Estimates, from a fitted model

# ML-estimated elastic constant c33 [GPa]; ML-estimated enthalpy of formation [eV/atom]
YbSeBr: 38.9 -2.02
AgTaSe3: 161 -0.63
Zr0.74Ce0.26O2: 278 -3.75
Ru2Tl: 272 0.36
tetragonal CoK3F5 (I4/mcm): 67 -2.79
Zn2HoN2O: 245 -1.32
AuIrDy: 228 -0.71
Ga2Lu: 132 -0.63